# Properties predicted by machine learning (not first-principles results)

With ML-r2SCAN+rVV10, we obtain for Nd2MnSe4 (space group Fd-3m) (at 300 K) a coherence contribution to lattice thermal conductivity in percent of 6.2.

With ML-r2SCAN meta-GGA, we obtain for KGeSbF7 (space group I4/mcm) (at 300 K) a coherence contribution to lattice thermal conductivity in percent of 50.3.

Calculations on Ca5(AsO4)3F (space group P63/m) (at 300 K) with ML-r2SCAN meta-GGA yield a coherence contribution to lattice thermal conductivity in percent of 53.0.

With ML-r2SCAN meta-GGA, we obtain for KMnSb (space group P4/nmm) (at 300 K) a coherence contribution to lattice thermal conductivity in percent of 1.5.

With ML-r2SCAN meta-GGA, we obtain for LiSr4B3N6 (space group Im-3m) (at 300 K) a coherence contribution to lattice thermal conductivity in percent of 11.9.

With ML-r2SCAN+rVV10, we obtain for PtSiSeS2 (space group C2/m) (at 300 K) a coherence contribution to lattice thermal conductivity in percent of 0.2.

With ML-r2SCAN meta-GGA, we obtain for KNaAl2Mo4O16 (space group P-1) (at 300 K) a coherence contribution to lattice thermal conductivity in percent of 41.9.

Calculations on AuMg2InSe4 (space group Cm) (at 300 K) with ML-r2SCAN+rVV10 yield a coherence contribution to lattice thermal conductivity in percent of 11.5.

With ML-r2SCAN meta-GGA, we obtain for Cu2ZnSiS4 (space group Pmn21) (at 300 K) a coherence contribution to lattice thermal conductivity in percent of 2.1.

Calculations on Al4AsP3O16 (space group Amm2) (at 300 K) with ML-r2SCAN+U yield a coherence contribution to lattice thermal conductivity in percent of 11.7.

With ML-r2SCAN+U, we obtain for Zn2InNbO6 (space group R3) (at 300 K) a coherence contribution to lattice thermal conductivity in percent of 16.3.

Calculations on BaBi4Cu4FeO13 (space group P4/m) (at 300 K) with ML-r2SCAN+U yield a coherence contribution to lattice thermal conductivity in percent of 24.6.

With ML-r2SCAN+U, we obtain for MnCsMoF6 (space group P-31c) (at 300 K) a coherence contribution to lattice thermal conductivity in percent of 35.2.

With ML-r2SCAN meta-GGA, we obtain for Rb2LiAl3F12 (space group R-3m) (at 300 K) a coherence contribution to lattice thermal conductivity in percent of 25.1.

Calculations on Fe3BO6 (space group Cmc21) (at 300 K) with ML-r2SCAN meta-GGA yield a coherence contribution to lattice thermal conductivity in percent of 9.1.

With ML-r2SCAN meta-GGA, we obtain for Na2In(CO3)(PO4) (space group P21/m) (at 300 K) a coherence contribution to lattice thermal conductivity in percent of 25.4.

Calculations on MgGa2C2 (space group Pnnm) (at 300 K) with ML-r2SCAN meta-GGA yield a coherence contribution to lattice thermal conductivity in percent of 2.6.

With ML-r2SCAN+rVV10, we obtain for CdSe (space group P63mc) (at 300 K) a coherence contribution to lattice thermal conductivity in percent of 1.9.

Calculations on stibiotantalite (TaSbO4) (at 300 K) with ML-r2SCAN meta-GGA yield a coherence contribution to lattice thermal conductivity in percent of 25.2.

Calculations on HgBeSe2 (space group Pna21) (at 300 K) with ML-r2SCAN meta-GGA yield a coherence contribution to lattice thermal conductivity in percent of 10.3.

Calculations on Cr4SnO8 (space group F-43m) (at 300 K) with ML-r2SCAN meta-GGA yield a coherence contribution to lattice thermal conductivity in percent of 1.0.

With ML-r2SCAN+rVV10, we obtain for AlPSe4 (space group P-42c) (at 300 K) a coherence contribution to lattice thermal conductivity in percent of 5.4.

Calculations on ZnMgSe2 (space group Cm) (at 300 K) with ML-r2SCAN meta-GGA yield a coherence contribution to lattice thermal conductivity in percent of 0.9.

With ML-r2SCAN meta-GGA, we obtain for CaYBi3TeO10 (space group C2/c) (at 300 K) a coherence contribution to lattice thermal conductivity in percent of 21.6.

Calculations on Au2CdSiS4 (space group I-42m) (at 300 K) with ML-r2SCAN meta-GGA yield a coherence contribution to lattice thermal conductivity in percent of 18.0.

Calculations on Mg5Cd2Hg3Se10 (space group Pmc21) (at 300 K) with ML-r2SCAN meta-GGA yield a coherence contribution to lattice thermal conductivity in percent of 15.1.

Calculations on Li3TaOPo2S (space group Cm) (at 300 K) with ML-r2SCAN meta-GGA yield a coherence contribution to lattice thermal conductivity in percent of 3.1.

Calculations on CuSrV2O7 (space group C2) (at 300 K) with ML-r2SCAN meta-GGA yield a coherence contribution to lattice thermal conductivity in percent of 26.0.

Calculations on LaScMo2N6 (space group Immm) (at 300 K) with ML-r2SCAN meta-GGA yield a coherence contribution to lattice thermal conductivity in percent of 10.1.

Calculations on Ba2BeTeO6 (space group I4/mmm) (at 300 K) with ML-r2SCAN meta-GGA yield a coherence contribution to lattice thermal conductivity in percent of 5.7.

With ML-r2SCAN+rVV10, we obtain for Al2TeS2 (space group I41md) (at 300 K) a coherence contribution to lattice thermal conductivity in percent of 2.3.

With ML-r2SCAN meta-GGA, we obtain for SrMgMnS3 (space group Cmcm) (at 300 K) a coherence contribution to lattice thermal conductivity in percent of 15.7.